Neural-network predictions for known or invented materials (not simulated directly)

ML-r2SCAN+rVV10 predicts that monoclinic Sr3SnP3(001) [#14] (from the bulk band edges) has an ionization energy of 3.08 eV.
ML-DFT-HSE06 predicts that the (11-1) surface of TlGeF5 [C2/c] (from the bulk band edges) has an ionization energy of 8.48 eV.